Crystal; Space group; Theory; Longitudinal acoustic velocity [km s⁻¹]
Lu-Au-In compound LuAuIn; P-62m; ML-DFT (r2SCAN); 3.58
titanium palladium gallium antimonide Ti2Pd2GaSb; I-42d; ML-DFT (r2SCAN); 5.21
ordered Mg2P0.5Sb0.5; P2_1/m; ML-DFT (r2SCAN); 5.03
zirconium vanadium boride ZrVB4; P6/mmm; ML-DFT (r2SCAN); 9.80
strontium nickel iron nitride SrNi2FeN; P3m1; ML-DFT (r2SCAN); 5.22
La2Y6ZrSc3Sb12; I-43m; ML-r²SCAN+rVV10; 4.46
La-Ag-Ga-In compound LaAgGa2In4; P4/mmm; ML-DFT (r2SCAN); 3.63
PbMgZr2; P4mm; ML-DFT (r2SCAN); 4.09
Mg19Zr2Cd12CuNi3; Pnma; ML-DFT (r2SCAN); 4.52
MgCdSi6Ge4N6; P-62m; ML-DFT (r2SCAN); 6.64
Zr2Pt2InBi; I-42d; ML-DFT (r2SCAN); 4.37
BiCrF6; R-3; ML-r²SCAN+U; 2.84
strontium cobalt chromium oxide Sr2CoCrO6; P2_1/c; ML-r²SCAN+U; 6.83
Yb-Mn compound YbMn2; P6_3/mmc; ML-DFT (r2SCAN); 3.47
calcium gadolinium oxide CaGd2O4; Fd-3m; ML-r²SCAN+U; 5.39
C14H16AgN8O10; P-1; ML-r²SCAN+rVV10; 3.92